A fitted model's guesses for possibly hypothetical materials.

With ML-r²SCAN, we obtain for triclinic BaNi4O5 (barium nickel oxide) in P1, triclinic a high-frequency dielectric constant of 5.6. With ML-HSE06, we obtain for Zn2SnGeSb4 in I-4 a high-frequency dielectric constant of 15.